Rough figures, taken from calculations and perturbed at random

monoclinic ZrO2 (P21/c), N on O's site next to Ti on Zr's site
functional: approximate HSE06 hybrid DFT
remark: N_O–Ti_Zr(+5) may not be converged
transition level above valence band (+5/+4): 1.47 eV